Surrogate-model predictions

Formula	Functional	Work of separation [J/m²]
cubic PtAl(111)/cubic Th(100) stack	ML-predicted r²SCAN+rVV10	3.96
orthorhombic CsCuO(110)/hexagonal CuAlO2(11-20) stack	ML-predicted r²SCAN+rVV10	0.47